Estimated by a model fitted to DFT

## quartz-type GeO2, nearest-neighbour pair of Sn substituting for Ge and Li on the Ge sublattice
estimated HSE06 results
fixed-charge binding energy (q = 0): 0.8 eV